Surrogate-model predictions

Formula; Theory; Remark; Work of separation (WoS) [J m-2]
trititanium aluminide (0001) [P6_3/mmc] covered by Bi3Se4(0001) [R-3m]; surrogate r2SCAN+rVV10; -; 2.92
Fm-3m LiI(100) on P21/c Ag2SiS3(001); surrogate r2SCAN+rVV10; -; 0.27
zinc metasilicate (100) [C2/c] covered by gadolinium aluminate (110) [Pnma]; surrogate r2SCAN+rVV10; -; 2.1
P-3m1 MgAl2C2(0001) on Fddd Ag2SO4(001); surrogate r2SCAN+rVV10; -; 1.74
Pm-3m ScRh3(110) on P-43m Cu3TaSe4(110); surrogate r2SCAN+rVV10; this method failed a lab check: work of separation; 2.15
Hf2Te(100) [C2/m] covered by TaIr3(100) [Pm-3m]; surrogate r2SCAN+rVV10; -; 3.73
Fm-3m Th(100) on Pm-3m Ca3BiN(110); surrogate r2SCAN+rVV10; this method failed a lab check: work of separation; 0.81
P4/mmm PdHg(101) on R32 Ni3S2(10-11); surrogate r2SCAN+rVV10; -; 1.4